the (102) tetragonal CsCu$_2$AsO$_4$ surface in I$\bar{4}$2d was studied in ML-r²SCAN, where its ionization energy equals 4.00 eV.